ML estimates for materials that may not exist (not first-principles results).

B₂Co₃Si₂Y₂ (#191) by ML-DFT-r2SCAN -> estimated band gap 0.00 eV
MnNi6Rh (P-62m) by ML-r2SCAN+rVV10 -> estimated band gap 0.00 eV
CuLaMg₂ (#63) by ML-DFT-r2SCAN -> estimated band gap 0.00 eV
Ag₂Ba₃S₄ (#12) by ML-r2SCAN+rVV10 -> estimated band gap 1.88 eV
Bi₃Cs₅Se₁₀W (#166) by ML-r2SCAN+rVV10 -> estimated band gap 0.57 eV
AgAlSTe (#9) by ML-r2SCAN+rVV10 -> estimated band gap 1.93 eV
Cu₄Ga₂Sc₃ (#12) by ML-DFT-r2SCAN -> estimated band gap 0.00 eV
IrLaMg₂ (#63) by ML-DFT-r2SCAN -> estimated band gap 0.00 eV
Be₇MgTe₈ (#198) by ML-r2SCAN+rVV10 -> estimated band gap 2.52 eV
HfPt₂Sn (#63) by ML-DFT-r2SCAN -> estimated band gap 0.00 eV
N₈P₄PdTi₈ (#156) by ML-DFT-r2SCAN -> estimated band gap 0.00 eV
CuInLa₂ (#225) by ML-DFT-r2SCAN -> estimated band gap 0.00 eV